Values estimated by a neural network for possibly hypothetical materials (not first-principles results).

Calculations on LuRhF₆ in Fm3̄m with ML-r2SCAN shifted to the HSE06 gap yield a photon energy at which the direct absorption coefficient reaches 1 μm⁻¹ of 4.77 eV.